Please note that all values here are machine-learned estimates of the indicated method's results, not actual calculations or measurements. Some random noise has been added.

System: a single P atom replacing Si at the interface of silicon(110) with an overlayer of YIn3 (remark: an idealized interface); functional: ML-predicted r²SCAN; segregation energy (best interface site versus semiconductor bulk, negative values favour pile-up): -1.1 eV.
For a system consisting of chromium(110) bonded to tungsten carbide-structured tantalum nitride (10-10) with 10.5 Cl atoms per square nanometre in between (remark: not checked against measurements), the ML-predicted r²SCAN relaxed work of adhesion is 0.0 J/m^2.
With ML-predicted r²SCAN+rVV10, the relaxed work of adhesion for the rhodium(001)/aluminum fluoride (10-10) interface with an amount of F equivalent to 2/3 ML (remark: this method failed a lab check: a work of adhesion's change between two substrates) is 0.2 J/m^2.
Our ML-predicted HSE06 estimate of the binding energy (positive if they attract) (between neutral defects) for the chlorine-aluminum pair (ClSi–AlSi) in diamond cubic Si is 1.6 eV.
Method: ML-predicted r²SCAN; property: work of separation (relaxed, with the impurity staying on whichever surface gives the lower energy); structure: the Cu3Au(111)/Co-terminated cobalt monosilicide (111) interface after the addition of H at 7.0 atoms per nm² (remark: not checked against measurements); value: 1.82 J/m^2.
What does ML-predicted HSE06 give for the binding energy (positive if they attract) (between neutral defects) of P on Se's site next to interstitial Co in 2H-WSe2 (P63/mmc)? about 2.3 eV.
The ML-predicted HSE06 prediction for the binding energy (positive if they attract) (between neutral defects) of B on Ga's site next to interstitial Cr in InGaZnO4 (P2/m, an ordered alloy) is about 1.95 eV.
For the pair binding energy for neutral defects (positive means attraction) for a tin substitutional adjacent to an interstitial ruthenium atom in diamond cubic Si (No. 227), the ML-predicted HSE06 value is about 0.07 eV.
Next is the N–C complex (N_{i}–C_{i}) in zinc-blende CdTe, where ML-predicted HSE06 puts the E_bind for neutral pair from neutral constituents (positive if bound) at 4.2 eV.
For the ruthenium aluminide (110)/yttrium fluoride (001) interface after the addition of O at 4.6 atoms per nm² (remark: this method failed a lab check: a work of adhesion's change between two substrates), the film-substrate work of separation (including relaxation, with the impurity remaining on the surface where it is more stable) expected from ML-predicted r²SCAN+rVV10 is 0.8 J/m^2.
Checked the ML-predicted HSE06 binding energy of the complex (> 0 is attractive) for neutral pair from neutral constituents for the Taᵢ-Hfᵢ complex in silicon-I and got 1.6 eV.
The ML-predicted r²SCAN+rVV10 functional places the relaxed separation work (lower of the values for leaving the impurity on the film or on the substrate) for platinum(111) deposited over 1.2e15 atoms/cm² of O on PtCoO2(01-12) (remark: this method has passed no lab check, and failed one on pairs that react) at about 1.57 J/m^2.
The ML-predicted r²SCAN value of the interfacial work of separation (both surfaces relaxed, impurity retained by the one that binds it more strongly) for the platinum(111)/rutile-structured titanium dioxide (110) junction incorporating O at 9.1 atoms per nm² (remark: not checked against measurements) is 0.1 J/m^2.
Property: segregation energy (negative when the best interface site is more stable than a site inside the semiconductor); system: the Au2Ga/silicon(001) heterointerface hosting the Al_i defect (remark: an idealized interface); ML-predicted r²SCAN value: -2.4 eV.
